The following values are all machine-learning estimates of the named functional's results, rather than calculations or measurements. Some random noise has been added.

For a system consisting of the dopant-decorated vacancy MgTe3V in Si (Fd-3m) (remark: all defects neutral), the surrogate HSE06 total vacancy-dopant binding energy is 9.9 eV.
Using surrogate HSE06, we find that the binding energy (drop in energy from two distant neutral defects to one neutral pair) for a complex of one Ag atom in an interstitial position and a single Bi atom replacing Si at nearest-neighbour separation in SiGe is about -0.01 eV.
Modelling the B_i defect added to a vacant site bordered by three In in substitutional positions in Si (Fd-3m) with surrogate HSE06, one finds that the sequential binding energy (energy with which the preformed neutral cluster holds one further neutral interstitial) is about 3.58 eV.
The full dissociation energy (cost of separating the cluster into a vacancy and individual dopants, all neutral) for the dopant-decorated vacancy Se2AsV in Si (Fd-3m), according to surrogate HSE06, is 7.4 eV.
Note that the surrogate HSE06 trap binding energy (last interstitial only, all species neutral, positive if trapped) for Co at an interstitial site bound to a complex of one vacancy and three Zn on adjoining lattice sites in germanium is about 1.8 eV.
In the case of interstitial B as a nearest neighbour of an interstitial Li atom in germanium, the neutral-pair binding energy from surrogate HSE06 is 1.2 eV.
Our surrogate HSE06 estimate of the total binding energy (neutral cluster relative to all its separate neutral parts, positive if bound) for a monovacancy with three In and one Zn substituted in its first shell in Ge (Fd-3m) is 4.38 eV.
The surrogate HSE06 complex binding energy (sum of the two neutral formation energies minus that of the neutral pair) for a complex of a single Sn atom replacing Si and an interstitial Mn atom at nearest-neighbour separation in SiGe (F-43m) is about 0.12 eV.
The pair binding energy (neutral charge states, negative if unbound) obtained with surrogate HSE06 for the P-on-Si substitution as a nearest neighbour of one Zr atom in place of a host Ge atom in SiGe (F-43m) is about 1.1 eV.
In surrogate HSE06, the neutral complex binding energy associated with a complex of a single Sn atom replacing Ge and a single Bi atom replacing Ge at nearest-neighbour separation in Ge is 0.13 eV.
For Na at an interstitial site paired with Cr at a site normally held by Si at nearest-neighbour distance in SiGe, the neutral-pair binding energy at the surrogate HSE06 level of theory is about 1.3 eV.
[surrogate HSE06] The binding energy of the added interstitial for the complex formed when W at an interstitial site joins a vacant site bordered by one Sn in substitutional positions in silicon (remark: all defects neutral) is 2.54 eV.
As for a complex of an interstitial W atom and Fe on the Ge sublattice at nearest-neighbour separation in Ge, the binding energy (separated minus paired, all defects neutral) with surrogate HSE06 comes out at about 2.1 eV.
